Estimates from a network trained on simulations for known or invented materials (not simulated directly):

Task: estimate the ML-r2SCAN+rVV10 result for Al13 In4 N19 Zn3 [R3m, #160].
Answer: K_0 190 GPa

Q: What does ML-DFT (r2SCAN) give for a neutral vacancy on the Rh sublattice (VRh) in Gd1 P2 Rh3 [P6/mmm, #191] (Rh-rich chemical potentials)?
A: The ΔE_f is 1.34 eV.

Task: estimate the ML-DFT (r2SCAN) result for an isolated Zn solute atom in Pd.
Answer: enthalpy of solution from the pure element -1.49 eV

Q: What does ML-r2SCAN with HSE06 band edges give for ZrTe3 on a Si (001) substrate (remark: this method failed a lab check)?
A: The Schottky barrier to the conduction band is 0.33 eV.

Task: estimate the ML-r2SCAN+rVV10 result for a (100) slab of Pd1 S2 Se1 Si1 [C2/m, #12] (from the bulk band edges).
Answer: ionization potential 6.01 eV

Q: What does ML-r2SCAN+rVV10 with HSE06 band edges give for Na (110) on ZnO (11−20)?
A: The Schottky barrier to the conduction band is -0.41 eV.

Task: estimate the ML-DFT (r2SCAN) result for Ag and Be on each other's sites in Sr2AgBe3 [Fmmm] (charge: 0).
Answer: formation energy of a pair of neighbouring anti-site defects -0.03 eV

Q: What does an ML model of the study of adsorption in HSE06+D4 (starting from r2SCAN's structures) give for a (331) slab of Ag14 Ga6 La1 [Fm-3m, #225]?
A: The CO adsorption energy (HSE06+D4) is -1.02 eV.

Task: estimate the ML-r2SCAN+rVV10 with HSE06 band edges result for the BaSe (100) (Fm-3m)/Si (110) (Fd-3m) interface, lattice match 3.
Answer: valence band lineup (BaSe measured from Si) -1.51 eV

Q: What does ML-r2SCAN+rVV10 give for C8H7N3O3S [P-1, #2]?
A: The average electron effective mass is 6.9 mₑ.

Q: What does ML-r2SCAN+rVV10 give for the Er2O2Se (0001) (P-3m1)/TmMg (100) (Pm-3m) interface (remark: this method failed a lab check)?
A: The interface separation energy is 1.65 J/m².

Task: estimate the ML-G0W0 with spin-orbit coupling result for Cu2 Ge1 O3 [Cc, #9].
Answer: estimated E_g 1.21 eV